Estimated by a model fitted to DFT

a film of NbRu(110) [P4/mmm] on TbMg(100) [Pm-3m] was studied in ML-r²SCAN+rVV10, where its separation work equals 3.26 J m-2.
a film of PtSi(011) [Pnma] on YB2(11-20) [P6/mmm] was studied in ML-r²SCAN+rVV10, where its separation work equals 2.98 J m-2.
Within ML-r²SCAN+rVV10, a film of Co2MnGe(111) [Fm-3m] on Au(100) [Fm-3m] is found to have a separation work of 3.23 J m-2.
Within ML-r²SCAN+rVV10, a film of NdPt2(100) [Fd-3m] on MoS2(0001) [R3m] (remark: this method failed a lab check: work of separation) is found to have a separation work of 1.2 J m-2.